Estimated by a model fitted to DFT

wurtzite ZnO, As at the Zn position next to Mo at the Zn position by ML-estimated HSE (remark: shallow levels aren't counted) => (+5/+6) thermodynamic transition level above the valence band edge 0.2 eV
diamond (C), substitutional S dopant next to Co in an interstitial position by surrogate HSE (remark: shallow levels aren't counted) => (0/+1) thermodynamic transition level above the valence band edge 3.29 eV